Neural-network predictions for real and hypothetical materials (not calculations):

Calculations on NiAl2GeO6 in P-3m1 with ML-r2SCAN+U yield a bulk modulus of 208 GPa.